formula & method & remark & electron barrier [eV] \\
\hline
Si$_{3}$Ge covered by amorphous AlGaO$_{3}$ & ML-r2SCAN with hybrid band edges & a learned potential made the glass; this method failed a lab check & 0.5 \\
InAlAs$_{2}$ covered by amorphous Si$_{0.9}$Zn$_{0.1}$O$_{1.9}$ & ML-r2SCAN with hybrid band edges & a learned potential made the glass; this method failed a lab check & 2.8 \\
amorphous Ti0.6Zr0.4O2 on 3C-SiC & ML-r2SCAN with hybrid band edges & a learned potential made the glass; this method failed a lab check & 1.0 \\
Si covered by amorphous Hf$_{0.7}$P$_{0.3}$O$_{2.15}$ & ML-r2SCAN with hybrid band edges & a learned potential made the glass; this method failed a lab check & 2.1 \\
GaN covered by amorphous Tm$_{0.9}$Ti$_{0.1}$O$_{1.55}$ & ML-r2SCAN with hybrid band edges & a learned potential made the glass; this method failed a lab check; 4f levels left out & 1.5 \\
GaN covered by amorphous Si$_{0.9}$Ga$_{0.1}$O$_{1.95}$ & ML-r2SCAN with hybrid band edges & a learned potential made the glass; this method failed a lab check & 3.5 \\
amorphous Tb0.5Mg0.5O0.91N0.23 on AlGaAs2 & ML-r2SCAN with hybrid band edges & a learned potential made the glass; this method failed a lab check; 4f levels left out & 0.7 \\
GaN covered by amorphous Ho$_{0.7}$Sc$_{0.3}$O$_{1.09}$N$_{0.27}$ & ML-r2SCAN with hybrid band edges & a learned potential made the glass; this method failed a lab check; 4f levels left out & 1.2 \\
4H-SiC covered by amorphous Si$_{0.7}$Sc$_{0.3}$O$_{1.59}$N$_{0.18}$ & ML-r2SCAN with hybrid band edges & a learned potential made the glass; this method failed a lab check & 2.2 \\
amorphous B0.9Mg0.1O1.45 on monolayer WS2 & ML-r2SCAN with hybrid band edges & a learned potential made the glass; this method failed a lab check & 3.1 \\
SiGe covered by amorphous Zr$_{0.9}$Nd$_{0.1}$O$_{1.9}$ & ML-r2SCAN with hybrid band edges & a learned potential made the glass; this method failed a lab check; 4f levels left out & 1.6 \\
amorphous Ta0.8Hf0.2O2.4 on InP & ML-r2SCAN with hybrid band edges & a learned potential made the glass; this method failed a lab check & 2.0 \\
amorphous B1O0.91N0.39 on monolayer WS2 & ML-r2SCAN with hybrid band edges & a learned potential made the glass; this method failed a lab check & 2.9 \\
amorphous La0.6Sc0.4O1.5 on Ge & ML-r2SCAN with hybrid band edges & a learned potential made the glass; this method failed a lab check & 2.8 \\
Ga$_{2}$AsSb covered by amorphous In$_{0.9}$La$_{0.1}$O$_{1.5}$ & ML-r2SCAN with hybrid band edges & a learned potential made the glass; this method failed a lab check & -0.6 \\
Ga$_{2}$AsP covered by amorphous Ti$_{0.7}$Ga$_{0.3}$O$_{1.85}$ & ML-r2SCAN with hybrid band edges & a learned potential made the glass; this method failed a lab check & 0.4 \\
InGaSb$_{2}$ covered by amorphous Hf$_{x}$Ti$_{1-x}$O$_{2}$ (x = 0.7) & ML-r2SCAN with hybrid band edges & a learned potential made the glass; this method failed a lab check & 2.2 \\
Ge covered by amorphous Al$_{0.9}$Nd$_{0.1}$O$_{1.09}$N$_{0.27}$ & ML-r2SCAN with hybrid band edges & a learned potential made the glass; this method failed a lab check; 4f levels left out & 2.5 \\
GaN covered by amorphous Ba$_{2}$La$_{2}$O$_{5}$ & ML-r2SCAN with hybrid band edges & a learned potential made the glass; this method failed a lab check & 1.2 \\
Si$_{3}$Ge covered by amorphous Hf$_{x}$Zr$_{1-x}$O$_{2}$ (x = 0.6) & ML-r2SCAN with hybrid band edges & a learned potential made the glass; this method failed a lab check & 1.6 \\
amorphous Er0.5La0.5O1.29N0.14 on 4H-SiC & ML-r2SCAN with hybrid band edges & a learned potential made the glass; this method failed a lab check; 4f levels left out & 0.0 \\
amorphous Si0.6Ca0.4O1.6 on Si & ML-r2SCAN with hybrid band edges & a learned potential made the glass; this method failed a lab check & 2.3 \\
1L-WS$_{2}$ covered by amorphous Sc$_{0.9}$Si$_{0.1}$O$_{1.55}$ & ML-r2SCAN with hybrid band edges & a learned potential made the glass; this method failed a lab check & 2.4 \\
GaN covered by amorphous Sc$_{2}$Sn$_{2}$O$_{7}$ & ML-r2SCAN with hybrid band edges & a learned potential made the glass; this method failed a lab check & 0.0 \\
SiGe covered by amorphous Al$_{2}$O$_{3}$ & ML-r2SCAN with hybrid band edges & a learned potential made the glass; this method failed a lab check & 2.1 \\
amorphous La0.6Ga0.4O1.5 on GaN & ML-r2SCAN with hybrid band edges & a learned potential made the glass; this method failed a lab check & 1.4 \\
GaN covered by amorphous MgO$_{0.73}$N$_{0.18}$ & ML-r2SCAN with hybrid band edges & a learned potential made the glass; this method failed a lab check & 0.1 \\
GaN covered by amorphous Hf$_{0.9}$Ba$_{0.1}$O$_{1.9}$ & ML-r2SCAN with hybrid band edges & a learned potential made the glass; this method failed a lab check & 2.0 \\
amorphous Sm0.9Al0.1O1.5 on Ge & ML-r2SCAN with hybrid band edges & a learned potential made the glass; this method failed a lab check; 4f levels left out & 2.5 \\
Ge covered by amorphous Ba$_{2}$Y$_{2}$O$_{5}$ & ML-r2SCAN with hybrid band edges & a learned potential made the glass; this method failed a lab check & 2.1 \\
GaN covered by amorphous Ta$_{0.6}$Ca$_{0.4}$O$_{1.9}$ & ML-r2SCAN with hybrid band edges & a learned potential made the glass; this method failed a lab check & 1.8 \\
1L-WS$_{2}$ covered by amorphous Lu$_{2}$O$_{3}$ & ML-r2SCAN with hybrid band edges & a learned potential made the glass; this method failed a lab check & 2.8 \\